Calculated results with some random noise added

- m-HfO$_2$, Ta$_{\mathrm{Hf}}$–Sn$_{\mathrm{Hf}}$ complex: approximate DFT-HSE06 E(+/-) - E$_{VBM}$ 4.05 eV
- theta-Al$_2$O$_3$, V$_{\mathrm{Al}}$–Hf$_{\mathrm{Al}}$ complex: approximate DFT-HSE06 E(+/0) - E$_{VBM}$ 1.14 eV